{"compound": "Ti2Fe2Ir2ZnSi", "space_group": "R-3m", "method": "ML-DFT (r2SCAN)", "abs. cross section per particle volume (small sphere in water, 700–1350 nm) [μm²/μm³]": 1.9}